ML estimates for materials that may not exist (not calculations)

[ML-r2SCAN] crystalline NbBeN2 on an a-HfO2 substrate (remark: a learned potential made the glass): unrelaxed work of separation = 2.39 J/m²
[ML-r2SCAN] Co3Si on amorphous SiO2 (remark: a learned potential made the glass): unrelaxed work of separation = 0.65 J/m²
[ML-r2SCAN] InNb on amorphous SiO2 (remark: a learned potential made the glass): unrelaxed work of separation = 0.11 J/m²
[ML-r2SCAN] Au3Ru on an a-HfO2 substrate (remark: a learned potential made the glass): unrelaxed work of separation = 0.70 J/m²
[ML-r2SCAN] crystalline ReRu on amorphous HfO2 with 2 O/nm² between them (remark: a learned potential made the glass): unrelaxed work of separation = 1.92 J/m²
[ML-r2SCAN] largely disordered MgRu on an a-HfSiO4 substrate, with 4.5 interfacial O atoms per nm² (remark: a learned potential made the glass): unrelaxed work of separation = 2.94 J/m²
[ML-r2SCAN] Pt3Ta on an a-Al2O3 substrate, with 4.5 interfacial O atoms per nm² (remark: a learned potential made the glass): unrelaxed work of separation = 2.69 J/m²
[ML-r2SCAN] W3Lu on an a-SiO2 substrate (remark: a learned potential made the glass): unrelaxed work of separation = 2.53 J/m²
[ML-r2SCAN] crystalline Sn3Mo on an a-Al2O3 substrate (remark: a learned potential made the glass): unrelaxed work of separation = 0.48 J/m²
[ML-r2SCAN] FeZn on an a-SiO2 substrate (remark: a learned potential made the glass): unrelaxed work of separation = 0.30 J/m²
[ML-r2SCAN] Ta3Pb on an a-HfSiO4 substrate (remark: a learned potential made the glass): unrelaxed work of separation = 0.51 J/m²
[ML-r2SCAN] Si on an a-Al2O3 substrate (remark: a learned potential made the glass): unrelaxed work of separation = 1.81 J/m²
[ML-r2SCAN] Hf3Ru on an a-Al2O3 substrate, with 7 interfacial O atoms per nm² (remark: a learned potential made the glass): unrelaxed work of separation = 2.94 J/m²
[ML-r2SCAN] crystalline Zr3TaN4 on an a-ZrO2 substrate (remark: a learned potential made the glass): unrelaxed work of separation = 1.98 J/m²
[ML-r2SCAN] Be3Au on an a-HfO2 substrate (remark: a learned potential made the glass): unrelaxed work of separation = 3.24 J/m²
[ML-r2SCAN] Zr3Mg on an a-SiO2 substrate (remark: a learned potential made the glass): unrelaxed work of separation = 1.81 J/m²
[ML-r2SCAN] Hf3Sb on an a-Al2O3 substrate (remark: a learned potential made the glass): unrelaxed work of separation = 1.72 J/m²
[ML-r2SCAN] crystalline Pd3ZrN4 on an a-HfO2 substrate, with 7 interfacial O atoms per nm² (remark: a learned potential made the glass): unrelaxed work of separation = 3.23 J/m²
[ML-r2SCAN] Ta3Sc on an a-HfSiO4 substrate (remark: a learned potential made the glass): unrelaxed work of separation = 2.84 J/m²
[ML-r2SCAN] InPt on an a-HfSiO4 substrate (remark: a learned potential made the glass): unrelaxed work of separation = 0.49 J/m²
[ML-r2SCAN] Sn3Ta on an a-Al2O3 substrate, with 7 interfacial O atoms per nm² (remark: a learned potential made the glass): unrelaxed work of separation = 2.00 J/m²
[ML-r2SCAN] Ir3Ru on an a-HfSiO4 substrate (remark: a learned potential made the glass): unrelaxed work of separation = 0.98 J/m²
[ML-r2SCAN] crystalline WRu on an a-Al2O3 substrate, with 2 interfacial O atoms per nm² (remark: a learned potential made the glass): unrelaxed work of separation = 2.18 J/m²
[ML-r2SCAN] MoW on an a-Al2O3 substrate (remark: a learned potential made the glass): unrelaxed work of separation = 2.34 J/m²
[ML-r2SCAN] crystalline MoCaN2 on an a-ZrO2 substrate, with 4.5 interfacial O atoms per nm² (remark: a learned potential made the glass): unrelaxed work of separation = 4.08 J/m²
[ML-r2SCAN] crystalline HfTaN2 on amorphous HfO2 (remark: a learned potential made the glass): unrelaxed work of separation = 1.38 J/m²
[ML-r2SCAN] Sb3Ti on an a-ZrO2 substrate (remark: a learned potential made the glass): unrelaxed work of separation = 0.87 J/m²
[ML-r2SCAN] Rh3Al on amorphous ZrO2 (remark: a learned potential made the glass): unrelaxed work of separation = 2.10 J/m²
[ML-r2SCAN] Ti3Zr on an a-Al2O3 substrate (remark: a learned potential made the glass): unrelaxed work of separation = 4.03 J/m²
[ML-r2SCAN] crystalline WV on an a-ZrO2 substrate, with 7 interfacial O atoms per nm² (remark: a learned potential made the glass): unrelaxed work of separation = 3.11 J/m²
[ML-r2SCAN] crystalline NiHf on an a-Al2O3 substrate (remark: a learned potential made the glass): unrelaxed work of separation = 3.73 J/m²
[ML-r2SCAN] Al3Ca on an a-SiO2 substrate (remark: a learned potential made the glass): unrelaxed work of separation = 1.60 J/m²